# Estimates from a network trained on simulations

Calculations on the (112) surface plane of MgTiIrPt [#119] with ML-r2SCAN yield a work function of 4.35 eV.
With ML-r²SCAN, quasi-harmonic to first order, we obtain for Nb₄SnC₃ [#194] a mean linear thermal expansion at 300 K by r2SCAN of 6.6 10⁻⁶/K.
Calculations on Zr₄PdCu₃ [#8] with ML-r2SCAN yield a plasma frequency of 2.43 eV.
Calculations on SrSn₀.₅Ti₀.₅O₃/K₀.₅Na₀.₅SbO₃ on a (001) NaNbO₃ substrate with an ML model of a dielectric-dependent hybrid+SOC (remark: this method failed a lab check) yield a hole barrier from the first layer into the second of 0.45 eV.